Calculated results with some random noise added

| formula | space group | system | method | result |
|---|---|---|---|---|
| cubic CdTe | - | ($\mathrm{V_{Cd}}$–$\mathrm{Ga_{Cd}}$) defect complex | approximate HSE06 | pair binding energy (positive means attraction) for $\mathrm{Ga_{Cd}}^{+}$ + $\mathrm{V_{Cd}}^{0}$ -> ($\mathrm{Ga_{Cd}}$-$\mathrm{V_{Cd}}$)$^{+}$ 0.05 eV |
| wurtzite GaN | P6$_3$mc | ($\mathrm{S_{N}}$–$\mathrm{Be_{Ga}}$) defect complex | approximate HSE06 | pair binding energy (positive means attraction) for $\mathrm{Be_{Ga}}^{-}$ + $\mathrm{S_{N}}^{+}$ -> ($\mathrm{Be_{Ga}}$-$\mathrm{S_{N}}$)$^{0}$ 1.35 eV |